Within ML-r²SCAN+rVV10 with HSE06 band edges, Pbam Ru5Si3(010) on Fm-3m MgO(100) (remark: this method failed a lab check) is found to have a Schottky barrier Φ_n of 3.38 eV.
rhombohedral NaScO2 (10-14) with a L12 ScRh3 (100) overlayer was studied in ML-r²SCAN+rVV10 with HSE06 band edges (remark: this method failed a lab check), where its Schottky barrier Φ_n equals 2.25 eV.
Within ML-r²SCAN+rVV10 with HSE06 band edges, α-SrUO4 (11-20) with an orthorhombic Pd2B (101) overlayer (remark: this method failed a lab check) is found to have a Schottky barrier Φ_n of 0.82 eV.
tetragonal strontium hydride chloride (001) with a cubic ScPt (110) overlayer was studied in ML-r²SCAN+rVV10 with HSE06 band edges (remark: this method failed a lab check), where its Schottky barrier Φ_n equals 1.36 eV.
orthorhombic silver selenate (011) with a CsCl-type NdZn (111) overlayer was studied in ML-r²SCAN+rVV10 with HSE06 band edges (remark: this method failed a lab check; 4f levels left out), where its Schottky barrier Φ_n equals -0.14 eV.
Within ML-r²SCAN+rVV10 with HSE06 band edges, cubic gallium arsenide (110) with an α-Al (100) overlayer (remark: this method failed a lab check) is found to have a Schottky barrier Φ_n of 0.63 eV.
monoclinic strontium pyroborate (100) with a tetragonal CoPt (101) overlayer was studied in ML-r²SCAN+rVV10 with HSE06 band edges (remark: this method failed a lab check), where its Schottky barrier Φ_n equals 2.66 eV.
Within ML-r²SCAN+rVV10 with HSE06 band edges, R32 Ni3Se2(01-12) on Fm-3m LiF(100) (remark: this method failed a lab check) is found to have a Schottky barrier Φ_n of 5.58 eV.
Within ML-r²SCAN+rVV10 with HSE06 band edges, hexagonal potassium antimonide (10-11) with a L12 NbIr3 (100) overlayer (remark: this method failed a lab check) is found to have a Schottky barrier Φ_n of -0.25 eV.
Within ML-r²SCAN+rVV10 with HSE06 band edges, tetragonal Cu2CdSiTe4 (001) with a fcc copper (100) overlayer (remark: this method failed a lab check) is found to have a Schottky barrier Φ_n of 0.50 eV.
Within ML-r²SCAN+rVV10 with HSE06 band edges, cubic barium zirconate (100) with a cubic ScPt (110) overlayer (remark: this method failed a lab check) is found to have a Schottky barrier Φ_n of 0.65 eV.
rhombohedral aluminum fluoride (10-11) with a hexagonal aluminum diboride (0001) overlayer, lattice match 2 was studied in ML-r²SCAN+rVV10 with HSE06 band edges (remark: this method failed a lab check), where its Schottky barrier Φ_n equals 3.14 eV.